Output of a DFT surrogate for possibly hypothetical materials (not simulated directly).

With ML-r²SCAN, we obtain for YCr2P2 (Cm) (remark: probably metallic, and in good metals electrons carry most of the heat) a minimum lattice thermal conductivity of 1.10 W/(m K).